Approximate values from a learned model for possibly hypothetical materials

We ran ML-r2SCAN on amorphous B90Mg10 oxide (remark: a learned potential made the glass) and found that its static dielectric constant is 4.10.
When a-Ag51Te26Si23 is calculated with ML-r2SCAN (remark: a learned potential made the glass), the static dielectric constant is 20.8.
When a-Te59Ga35Ge6 is calculated with ML-r2SCAN (remark: a learned potential made the glass), the static dielectric constant is 16.8.
When a-Al2O3-B2O3-SiO2-GeO2 (22.5 mol% Al2O3, 22.5 mol% B2O3 and 14.5 mol% GeO2, balance SiO2) is calculated with ML-r2SCAN (remark: a learned potential made the glass), the static dielectric constant is 4.88.
When amorphous Zr85Y15 oxide is calculated with ML-r2SCAN (remark: a learned potential made the glass), the static dielectric constant is 23.3.
We ran ML-r2SCAN on amorphous Hf78Zr22 oxynitride with 14% N (remark: a learned potential made the glass) and found that its static dielectric constant is 22.2.
We ran ML-r2SCAN on amorphous Si76H24 at 2.249 g/cm³ (remark: a learned potential made the glass) and found that its static dielectric constant is 14.5.
We ran ML-r2SCAN on a-S74Sb26 (remark: a learned potential made the glass) and found that its static dielectric constant is 13.8.
We ran ML-r2SCAN on amorphous Ge30Se41S29 (remark: a learned potential made the glass) and found that its static dielectric constant is 6.80.
We ran ML-r2SCAN on a-Ta2O5-TiO2-Lu2O3 (46.2 mol% TiO2 and 3.1 mol% Lu2O3, balance Ta2O5) (remark: a learned potential made the glass) and found that its static dielectric constant is 21.2.
When a-Se60Ge29Sb11 is calculated with ML-r2SCAN (remark: a learned potential made the glass), the static dielectric constant is 14.6.
When a-Sn0.74Ti0.26O2 is calculated with ML-r2SCAN (remark: a learned potential made the glass), the static dielectric constant is 16.7.
When a-Si0.59Ba0.35Zr0.06O0.49N0.77 is calculated with ML-r2SCAN (remark: a learned potential made the glass), the static dielectric constant is 12.4.
When a-B2O3-Al2O3-SiO2 (27.6 mol% SiO2 and 24.1 mol% Al2O3, balance B2O3) is calculated with ML-r2SCAN (remark: a learned potential made the glass), the static dielectric constant is 4.41.
When a-Ti0.43Al0.28Sr0.17B0.12O0.53N0.73 is calculated with ML-r2SCAN (remark: a learned potential made the glass), the static dielectric constant is 16.8.
We ran ML-r2SCAN on a-Ge52Se35Te13 (remark: a learned potential made the glass) and found that its static dielectric constant is 24.3.
When amorphous MgO/Al2O3-doped SiO2 (19 mol% MgO and 5.8 mol% Al2O3) is calculated with ML-r2SCAN (remark: a learned potential made the glass), the static dielectric constant is 5.14.
We ran ML-r2SCAN on a-As38Te28S20Sb14 (remark: a learned potential made the glass) and found that its static dielectric constant is 22.7.
When a-SiO2-MgO-Al2O3 (41.1 mol% MgO and 11.1 mol% Al2O3, balance SiO2) is calculated with ML-r2SCAN (remark: a learned potential made the glass), the static dielectric constant is 6.91.
When a-Si0.94Sc0.06O1.8N0.11 is calculated with ML-r2SCAN (remark: a learned potential made the glass), the static dielectric constant is 4.43.
When a-Ta2O5-HfO2 (31.9 mol% HfO2, balance Ta2O5) is calculated with ML-r2SCAN (remark: a learned potential made the glass), the static dielectric constant is 18.5.
When amorphous Al44Hf32Ni24 oxide is calculated with ML-r2SCAN (remark: a learned potential made the glass), the static dielectric constant is 13.2.
We ran ML-r2SCAN on a-In2O3-Ga2O3-ZnO-HfO2 (31.1 mol% ZnO, 20.7 mol% HfO2 and 15.6 mol% Ga2O3, balance In2O3) (remark: a learned potential made the glass) and found that its static dielectric constant is 15.5.
We ran ML-r2SCAN on amorphous Si73Al17P10 oxide (remark: a learned potential made the glass) and found that its static dielectric constant is 4.13.
When amorphous Zr77Lu16B7 oxide is calculated with ML-r2SCAN (remark: a learned potential made the glass), the static dielectric constant is 21.2.
When a-CaO-SiO2 (48 mol% SiO2, balance CaO) is calculated with ML-r2SCAN (remark: a learned potential made the glass), the static dielectric constant is 9.0.
When amorphous Mg27Ge18S22Se33 is calculated with ML-r2SCAN (remark: a learned potential made the glass), the static dielectric constant is 11.3.
When a-Si0.47C0.37H0.16 (mass density 2.087 g cm⁻³) is calculated with ML-r2SCAN (remark: a learned potential made the glass), the static dielectric constant is 9.3.
When a-ZnO-SiO2-B2O3 (33.5 mol% SiO2 and 4.7 mol% B2O3, balance ZnO) is calculated with ML-r2SCAN (remark: a learned potential made the glass), the static dielectric constant is 8.5.
We ran ML-r2SCAN on a-Al0.55Hf0.45O0.92N0.54 (remark: a learned potential made the glass) and found that its static dielectric constant is 15.5.
We ran ML-r2SCAN on a-B2O3-Al2O3-Ta2O5 (30 mol% Al2O3 and 16 mol% Ta2O5, balance B2O3) (remark: a learned potential made the glass) and found that its static dielectric constant is 6.35.
We ran ML-r2SCAN on amorphous Al80Nb12Zr8 oxide (remark: a learned potential made the glass) and found that its static dielectric constant is 11.5.